Approximate values from a learned model.

With ML-DFT-r2SCAN, we obtain for NiCoCuSn (F-43m, cubic) a Drude plasma frequency of 5.26 eV.